Approximate values from a learned model for real and hypothetical materials (not simulated directly)

Crystal, Space group, System, Theory, Remark, Result
Ge2Si2O7, C2, "interstitial Si, in the growth that favours it most", ML-r2SCAN with HSE06 band edges, further charges may be stable, E_form (EF at midgap) 5.52 eV
double perovskite Ba₂TmNbO₆, -, "cadmium at the thulium position, growth conditions most conducive to defect formation", ML-r2SCAN with HSE06 band edges, further charges may be stable, E_form (EF at midgap) -0.43 eV
BeTe, No. 216, "beryllium interstitial, growth conditions most conducive to defect formation", ML-r2SCAN with HSE06 band edges, further charges may be stable, E_form (EF at midgap) 3.60 eV
ordered GeS₀.₅Se₀.₅, No. 6, oxygen at an interstitial site, "an ML model of the study of a defect (r2SCAN+rVV10, against HSE06's band edges)", further charges may be stable, defect formation energy at mid-gap under the most favorable growth conditions 0.92 eV
AlSiP, No. 156, "nitrogen at the phosphorus position, growth conditions most conducive to defect formation", ML-r2SCAN with HSE06 band edges, further charges may be stable, E_form (EF at midgap) 1.65 eV
NaGeSiP₃, No. 8, "phosphorus antisite on the silicon site, growth conditions most conducive to defect formation", ML-r2SCAN with HSE06 band edges, further charges may be stable, E_form (EF at midgap) 0.97 eV
LiZn₂AlTe₄, No. 121, "lithium antisite on the zinc site, growth conditions most conducive to defect formation", ML-r2SCAN with HSE06 band edges, further charges may be stable, E_form (EF at midgap) -0.17 eV
Sc₂Se₃, No. 70, "titanium at an interstitial site, growth conditions most conducive to defect formation", ML-r2SCAN with HSE06 band edges, further charges may be stable, E_form (EF at midgap) -0.74 eV
BaGe₂P₂, No. 105, "germanium-site vacancy, growth conditions most conducive to defect formation", ML-r2SCAN with HSE06 band edges, further charges may be stable, E_form (EF at midgap) 1.36 eV
MgHgCd2Te4, I-42m, "Cd on Hg's site, in the growth that favours it most", ML-r2SCAN+rVV10 with HSE06 band edges, further charges may be stable, E_form (EF at midgap) -0.04 eV
CSi₃O₈, No. 137, "oxygen interstitial, growth conditions most conducive to defect formation", ML-r2SCAN with HSE06 band edges, further charges may be stable, E_form (EF at midgap) 2.74 eV
Ti2V3S6, R-3, interstitial Br, "an ML model of the study of a defect (r2SCAN+rVV10, against HSE06's band edges)", further charges may be stable, defect formation energy at mid-gap under the most favorable growth conditions 3.98 eV
BaYAgSe₃, No. 63, "zirconium at the yttrium position, growth conditions most conducive to defect formation", ML-r2SCAN+rVV10 with HSE06 band edges, further charges may be stable, E_form (EF at midgap) 0.64 eV
ZnP2O4, P21/c, "interstitial P, in the growth that favours it most", ML-r2SCAN+rVV10 with HSE06 band edges, further charges may be stable, E_form (EF at midgap) 4.39 eV
RhAlS₃, No. 62, "aluminum-site vacancy, growth conditions most conducive to defect formation", ML-r2SCAN with HSE06 band edges, further charges may be stable, E_form (EF at midgap) 2.40 eV
CaAs2O6, P-31m, "N on O's site, in the growth that favours it most", ML-r2SCAN with HSE06 band edges, further charges may be stable, E_form (EF at midgap) 3.76 eV
C₁₂H₈INO₂, No. 43, "magnesium at the iodine position, growth conditions most conducive to defect formation", ML-r2SCAN with HSE06 band edges, further charges may be stable, E_form (EF at midgap) 3.52 eV
MgNiO₂, No. 156, "oxygen-site vacancy, growth conditions most conducive to defect formation", ML-r2SCAN with HSE06 band edges, further charges may be stable, E_form (EF at midgap) 2.15 eV
BaLa₂ZnS₅, No. 140, "praseodymium at the lanthanum position, growth conditions most conducive to defect formation", ML-r2SCAN with HSE06 band edges, further charges may be stable, E_form (EF at midgap) 0.10 eV
CaLaSbSe, No. 160, "magnesium at the lanthanum position, growth conditions most conducive to defect formation", ML-r2SCAN+rVV10 with HSE06 band edges, further charges may be stable, E_form (EF at midgap) 0.99 eV
FeGeSi₃₀, No. 1, magnesium at the iron position, "an ML model of the study of a defect (r2SCAN, against HSE06's band edges)", further charges may be stable, defect formation energy at mid-gap under the most favorable growth conditions 1.40 eV
BaSr2Cl6, I4/mmm, "interstitial Ba, in the growth that favours it most", ML-r2SCAN with HSE06 band edges, further charges may be stable, E_form (EF at midgap) -0.93 eV
BaLa₂MnO₅, No. 127, "barium antisite on the lanthanum site, growth conditions most conducive to defect formation", ML-r2SCAN with HSE06 band edges, further charges may be stable, E_form (EF at midgap) -0.35 eV
Cu2InAlTe4, I-4, Mg on Cu's site, "an ML model of the study of a defect (r2SCAN+rVV10, against HSE06's band edges)", further charges may be stable, defect formation energy at mid-gap under the most favorable growth conditions 0.68 eV